* Al3Sc(111) on SiO2(100) (rutile structure): ML-r2SCAN+rVV10 with HSE06 band edges n-type barrier height 2.45 eV
* Cu (111)/LaScO3 (100) stack: ML-r2SCAN+rVV10 with HSE06 band edges n-type barrier height 2.44 eV
* In (101)/rutile-type GeO2 (110) stack: ML-r2SCAN+rVV10 with HSE06 band edges n-type barrier height 0.42 eV
* Tl (0001)/SrF2 (111) stack: ML-r2SCAN+rVV10 with HSE06 band edges n-type barrier height 3.02 eV
* Ti (0001)/YAlO3 (010) stack: ML-r2SCAN+rVV10 with HSE06 band edges n-type barrier height 3.14 eV
* CuAu (101)/GaN (10−10) stack: ML-r2SCAN+rVV10 with HSE06 band edges n-type barrier height 1.58 eV
* NiAl (110)/β-gallia-type Ga2O3 (100) stack: ML-r2SCAN+rVV10 with HSE06 band edges n-type barrier height 0.29 eV
* W (110)/Hf-terminated SrHfO3 (010) stack: ML-r2SCAN+rVV10 with HSE06 band edges n-type barrier height 2.07 eV